Calculated results with some random noise added

Crystal; Symmetry; System; Functional; Remark; Result
β-Si3N4; -; C on Si's site next to Hf on Si's site; approximate HSE06; -; charge transition level (+1/0) below the conduction band minimum 5.56 eV
GaN; -; Sb_int(-1), wurtzite; approximate r2SCAN; In r2SCAN a form with the displaced host atom further from the guest, or the host further rearranged, lies up to 0.3 eV below the lowest compact form; kinetic barrier to long-range diffusion (within the (0 0 1) plane) 2.48 eV
4H-SiC; P63mc; Sc occupying one Si site as a nearest neighbour of substitutional Ge on the Si site; approximate HSE06; -; complex binding energy for total charge 0 -0.24 eV
HfO2; Pca21; nearest-neighbor pair of Zr at a Hf site and C on the O site; approximate HSE06; -; location of ε(+3/+1) above the valence band edge 3.6 eV
β-Ga2O3; -; 1NN complex of C at a site normally held by O with C occupying one O site; approximate HSE06; -; E_B (neutral) 2.05 eV
zinc-blende GaAs; F-43m; Cu_Ga substitutional defect and substitutional In on the Ga site side by side; approximate HSE06; -; location of ε(-1/-2) above the valence band edge 0.67 eV
bixbyite Sc2O3; -; +2 state of Ru atom at an interstitial site; approximate HSE06; "At the highest saddle the closed shell isn't the lowest electronic state; If the spin changes on the way, to 2 unpaired electrons, the barrier in r2SCAN could be as low as 3.01 eV; If the spin changes on the way, to 2 unpaired electrons, the barrier in HSE06 could be as low as 3.08 eV"; migration barrier (in all three dimensions) 3.52 eV
hafnon, HfSiO4; -; vacant O site beside an O vacancy; approximate HSE06; -; reaction energy gain for v_O(0) + v_O(+2) → v_O–v_O(+2) 1.02 eV
α-SnO; -; Na on the Sn site paired with a missing O atom; approximate HSE06; at or just beyond a band edge in HSE06; transition level for +1/-1 relative to the VBM 0.72 eV
bixbyite In2O3; -; nearest-neighbour pair of the N-on-O substitution and one F atom in place of a host O atom; approximate HSE06; -; transition level below conduction band (+2/+1) 1.11 eV
TiO2; I41/amd; Zr in interstitial configuration carrying total charge +4, anatase; approximate HSE06; -; diffusion barrier (in all three dimensions) 2.35 eV
zinc-blende GaP; -; N on P's site next to interstitial H; approximate HSE06; -; transition level above valence band (0/-1) 1.42 eV
diamond cubic Si; -; Au on Si's site next to Ga on Si's site; approximate HSE06; at or just beyond a band edge in HSE06; position of the +2/+1 level above the VBM -0.18 eV
alpha-Al2O3; R-3c; F on O's site next to N on O's site; approximate HSE06; -; charge-conserving binding energy for F_O(+1) + N_O(-1) → F_O–N_O(0) 0.49 eV
monoclinic ZrO2; -; 1NN complex of the Nb-on-Zr substitution with Ga at a site normally held by Zr; approximate HSE06; -; -1/-2 charge-state transition energy above the VBM 4.82 eV
Hf0.5Zr0.5O2 in hafnia's polar orthorhombic form, with Hf and Zr in alternate (001) planes; -; Sr_Hf-Ta_Hf pair; approximate HSE06; "some electrons of Sr_Hf–Ta_Hf(-5) may be the host's own; Sr_Hf–Ta_Hf(-5) may not be converged"; -3/-5 level, VBM-referenced 4.91 eV